Estimated by a model fitted to DFT

Formula, Symmetry, Case, Functional, Binding energy associated with Ca_W(-1) + Si_Se(0) → Ca_W–Si_Se(-1) [eV]
2H-WSe2, P63/mmc, Si_Se substitutional defect adjacent to the Ca_W substitutional defect, surrogate HSE06, 0.88